Estimated by a model fitted to DFT

We ran ML-estimated DFT-HSE06 on the Ti–N complex (Ti(C)–N(C)) in cubic diamond (carbon) (remark: shallow levels aren't counted) and found that its transition level ε(0/-1) measured from the VBM is 4.08 eV.
We ran ML-estimated DFT-HSE06 on the K–Fe complex (K(i)–Fe(Al)) in wurtzite aluminum nitride [P63mc] (remark: shallow levels aren't counted) and found that its transition level ε(0/-1) measured from the VBM is 5.54 eV.
We ran ML-estimated DFT-HSE06 on the Cl–C complex (Cl(Se)–C(Se)) in 2H-tungsten diselenide (remark: shallow levels aren't counted) and found that its transition level ε(0/-1) measured from the VBM is 0.76 eV.
When interstitial K next to interstitial N in HfO2 [Pca21] is calculated with estimated DFT-HSE06 (remark: shallow levels aren't counted), the transition level ε(+3/+2) measured from the VBM is 1.75 eV.
When the F–I complex (F(i)–I(O)) in quartz (silica) [P3221] is calculated with surrogate DFT-HSE06 (remark: shallow levels aren't counted), the transition level ε(+2/+1) measured from the VBM is 0.56 eV.
We ran ML-DFT-HSE06 on Ca on Ga's site next to interstitial Fe in wurtzite GaN [P63mc] (remark: shallow levels aren't counted) and found that its transition level ε(0/-1) measured from the VBM is 3.16 eV.
We ran surrogate DFT-HSE06 on Ga on C's site next to interstitial F in 4H-SiC [P63mc] (remark: shallow levels aren't counted) and found that its transition level ε(0/-1) measured from the VBM is 1.53 eV.
We ran estimated DFT-HSE06 on the H–Fe complex (H(i)–Fe(i)) in hexagonal boron nitride (remark: shallow levels aren't counted) and found that its transition level ε(+2/+1) measured from the VBM is 0.36 eV.
We ran estimated DFT-HSE06 on Ge on La's site next to interstitial Cu in hexagonal La2O3 [P-3m1] (remark: shallow levels aren't counted) and found that its transition level ε(0/-2) measured from the VBM is 4.23 eV.
We ran ML-estimated DFT-HSE06 on the Ca–C complex (Ca(Ti)–C(O)) in anatase (titanium dioxide) (remark: shallow levels aren't counted) and found that its transition level ε(+4/+2) measured from the VBM is 2.76 eV.
When the Zn–Ga complex (Zn(Ga)–Ga(O)) in monoclinic gallium oxide is calculated with ML-DFT-HSE06 (remark: shallow levels aren't counted), the transition level ε(0/-1) measured from the VBM is 3.64 eV.
We ran ML-estimated DFT-HSE06 on the P–C complex (P(O)–C(O)) in theta-alumina (remark: shallow levels aren't counted) and found that its transition level ε(-1/-3) measured from the VBM is 5.45 eV.
When the Ni–Mg complex (Ni(i)–Mg(In)) in zincblende indium phosphide [F-43m] is calculated with surrogate DFT-HSE06 (remark: shallow levels aren't counted), the transition level ε(0/-1) measured from the VBM is 0.77 eV.
When the Re–Ge complex (Re(Zr)–Ge(Zr)) in monoclinic zirconia [P21/c] is calculated with surrogate DFT-HSE06 (remark: shallow levels aren't counted), the transition level ε(-3/-4) measured from the VBM is 5.19 eV.
When the vacancy–Ca complex (V(Hf)–Ca(Zr)) in HZO (HfZrO4) [Pc] (compositionally ordered alloy) is calculated with ML-estimated DFT-HSE06 (remark: shallow levels aren't counted), the transition level ε(-2/-3) measured from the VBM is 2.05 eV.
We ran ML-DFT-HSE06 on F on O's site next to Ta on Y's site in cubic Y2O3 [Ia-3] (remark: shallow levels aren't counted) and found that its transition level ε(+2/+1) measured from the VBM is 4.37 eV.